Formula & Functional & Predicted band gap Eg of the first layer [eV] \\
\hline
Zn0.6875Cd0.3125Se/In0.5Al0.5As on Zn0.75Cd0.25Se(001) & ML-HSE06 + spin-orbit coupling & 1.91 \\
In0.125Al0.5625Ga0.3125As/InAlP (In fraction 0.875) interface, (110) orientation, at the in-plane lattice constant of InAs0.3125P0.6875 & ML-HSE06 + spin-orbit coupling & 1.09 \\
AlAsSb (Sb fraction 0.625)/InAlAs (In fraction 0.5) interface, (001) orientation, at the in-plane lattice constant of GaAs0.3125Sb0.6875 & ML-HSE06 + spin-orbit coupling & 1.47 \\
InP/In0.0625Ga0.9375P0.625Sb0.375 interface, (001) orientation, at the in-plane lattice constant of InAs & ML-HSE06 + spin-orbit coupling & 1.00 \\
In0.1875Al0.125Ga0.6875As/InGaSb (In fraction 0.3125) interface, (001) orientation, at the in-plane lattice constant of ZnTe & ML-HSE06 + spin-orbit coupling & 0.403 \\
In0.375Ga0.625As0.125Sb0.875/MgSe interface, (001) orientation, at the in-plane lattice constant of InP & ML-HSE06 + spin-orbit coupling & 0.360 \\
In0.625Ga0.375As0.625Sb0.375/In0.75Al0.25As0.8125Sb0.1875 interface, (001) orientation, at the in-plane lattice constant of GaSb & ML-HSE06 + spin-orbit coupling & 0.163 \\
SiGe (Ge fraction 0.59375)/Si interface, (001) orientation, at the in-plane lattice constant of GaAs & ML-HSE06 + spin-orbit coupling & 0.87 \\
InGaP (In fraction 0.3125)/ZnMgS (Zn fraction 0.6875) interface, (001) orientation, at the in-plane lattice constant of GaAs & ML-HSE06 + spin-orbit coupling & 1.97 \\
SiGe (Ge fraction 0.5625)/Si0.75Ge0.21875Sn0.03125 interface, (001) orientation, at the in-plane lattice constant of Ge0.9Sn0.1 & ML-HSE06 + spin-orbit coupling & 0.454 \\
InGaAs (In fraction 0.75)/Al0.625Ga0.375As0.6875Sb0.3125 interface, (001) orientation, at the in-plane lattice constant of Al0.625Ga0.375As0.4375Sb0.5625 & ML-HSE06 + spin-orbit coupling & 0.419 \\
ZnCdSe (Zn fraction 0.1875)/InGaP (In fraction 0.875) interface, (001) orientation, at the in-plane lattice constant of AlAs0.5P0.5 & ML-HSE06 + spin-orbit coupling & 1.37 \\